Estimates from a network trained on simulations (not calculations):

* Ag2RhZn5 [I4/mmm]: ML-r2SCAN bulk elastic modulus 125 GPa
* CaCoNiOs4Si2 [P4mm]: ML-r2SCAN bulk elastic modulus 191 GPa
* Ag8Au3Ru16 [P-3m1]: ML-r2SCAN bulk elastic modulus 176 GPa
* Nb8O32TiY7 [C2]: ML-r2SCAN bulk elastic modulus 152 GPa
* Br2KTl [R-3m]: ML-r2SCAN+rVV10 bulk elastic modulus 19 GPa
* Ce12Mg3NbN12F4 [Pm]: ML-r2SCAN bulk elastic modulus 116 GPa
* CoHf3 [P2_12_12_1]: ML-r2SCAN bulk elastic modulus 124 GPa
* Ge3MnRh3Sn3Te6 [R-3]: ML-r2SCAN bulk elastic modulus 78 GPa
* O8PSiYZr [I-4m2]: ML-r2SCAN bulk elastic modulus 195 GPa
* C2CeO8STl7 [P-1]: ML-r2SCAN+rVV10 bulk elastic modulus 22 GPa
* Ti3Cu2In2 [Cmmm]: ML-r2SCAN bulk elastic modulus 113 GPa
* C7Hf2Sc6 [Fm-3m]: ML-r2SCAN bulk elastic modulus 159 GPa
* Ge2NpTe2U [P-3]: ML-r2SCAN bulk elastic modulus 55 GPa
* CMo2Os [P-6m2]: ML-PBEsol bulk elastic modulus 344 GPa
* Ba9Ca6Ge10N20 [C222]: ML-r2SCAN bulk elastic modulus 78 GPa
* RbS2Sc [P6_3/mmc]: ML-r2SCAN+rVV10 bulk elastic modulus 54 GPa
* Ba8MnRh3N8 [P4/mmm]: ML-PBEsol bulk elastic modulus 70 GPa
* Au4Ba2NiPd2Ru [I4/mmm]: ML-r2SCAN+rVV10 bulk elastic modulus 98 GPa
* Gd3N22SZr14 [P-3m1]: ML-r2SCAN bulk elastic modulus 180 GPa
* CdCl4Co6H10N2 [P2_1/c]: ML-r2SCAN+rVV10 bulk elastic modulus 38 GPa
* LaZnAsN [P-1]: ML-PBEsol bulk elastic modulus 73 GPa
* Ca2V2O7 [P-1]: ML-r2SCAN bulk elastic modulus 78 GPa
* Co2Ge2MnO11Zr2 [P3]: ML-r2SCAN+U bulk elastic modulus 166 GPa
* InRu3Y4 [P4/mmm]: ML-r2SCAN bulk elastic modulus 100 GPa
* Ca36GaPd18Sn2 [P-1]: ML-r2SCAN bulk elastic modulus 38 GPa
* Ho5Mg2Sc4Pt5Rh8 [Pm]: ML-r2SCAN bulk elastic modulus 136 GPa
* AsSiTi [Pnma]: ML-PBEsol bulk elastic modulus 134 GPa
* MnRu4 [I4/m]: ML-r2SCAN bulk elastic modulus 251 GPa
* Na6NpO6 [R-3]: ML-r2SCAN bulk elastic modulus 58 GPa
* CuIr2Te6 [C2/m]: ML-r2SCAN bulk elastic modulus 78 GPa
* As2Pt [Cm]: ML-r2SCAN bulk elastic modulus 137 GPa
* Ce7O24Pa2Pd2Y2 [Imm2]: ML-r2SCAN bulk elastic modulus 180 GPa